To the reader: each result here is what a machine-learned model estimates the named functional would give, not a calculation or measurement. Some random noise has been added.

For the separation energy per unit area (after relaxation, impurity kept on the side that minimizes the energy) for corundum-type In2O3(01-12) coated with Co(0001), with O at a dose of 3.1e14 cm^-2 at the boundary (remark: this method failed a lab check: a work of adhesion's change between two substrates), the ML-estimated r2SCAN+rVV10 value is about 1.6 J/m².
The ML-estimated HSE06 result for the pair binding strength (energy by which the neutral pair lies below its separate neutral constituents) of interstitial Al in the first coordination shell of an extra Mo atom between lattice sites in GaAs (F-43m) is 0.82 eV.
This section concerns the CuAu(101)-on-ZnF2(110) (rutile structure) interface carrying 0.70 ML of Cr (remark: this method failed a lab check: a work of adhesion's change between two substrates), whose work of separation after relaxation in ML-estimated r2SCAN+rVV10 is 1.64 J/m2.
Applied to a substitutional Ge atom at the plane of contact between VCoSi and Si(111) (remark: an idealized interface), ML-estimated r2SCAN gives the interface segregation energy (lowest-energy interface site minus semiconductor bulk site) as 0.3 eV.
ML-estimated r2SCAN | amorphous Nb0.9Ti0.1O2.45 on SiGe(001) with a single Mg atom replacing Si at the interface (remark: an idealized interface; a learned potential made the glass) | interfacial dopant segregation energy | -1.8 eV
Modelling the nearest-neighbour pair of the Te-on-O substitution and substitutional Br on the O site in litharge-type SnO with ML-estimated HSE06, one finds that the pair binding energy (neutral charge states, negative if unbound) is 0.0 eV.
With ML-estimated r2SCAN, the interfacial dopant segregation energy for an extra Nb atom between lattice sites where Yb meets Si(001) (remark: an idealized interface) is -0.79 eV.
Estimated separation energy per unit area (after relaxation, impurity kept on the side that minimizes the energy) for W(110) on B-type pentoxide-type Nb2O5(111) with Cl at 1 monolayer coverage where the two meet (remark: not checked against measurements) (ML-estimated r2SCAN): 0.04 J/m2.
If ML-estimated r2SCAN is used for a film of Ru(0001) on LiF(001) (rock salt structure) with 5.8e14 N atoms per square centimetre at the interface (remark: not checked against measurements), the resulting relaxed film-substrate work of separation is 0.17 J/m2.
We report the ML-estimated r2SCAN+rVV10 work of separation (relaxed, with the impurity staying on whichever surface gives the lower energy) for NiAl(110)/TiO2-ended SrTiO3(001) (cubic perovskite structure) with 2.2e14 atoms/cm² of B between film and substrate (remark: this method failed a lab check: a work of adhesion's change between two substrates) as 1.8 J/m2.
Within the ML-estimated r2SCAN approximation, the bulk-to-interface segregation energy for the LaSn3 (relaxed from COD 5910073)/Si(110) heterointerface hosting the In-on-Si substitution (remark: an idealized interface) takes the value about -1.5 eV.
